Surrogate-model predictions

Q: What does estimated HSE06 give for the Ca_Ga-I_O pair in β-Ga2O3 (remark: shallow levels aren't counted)?
A: The CBM-referenced depth of ε(+1/0) is 3.05 eV.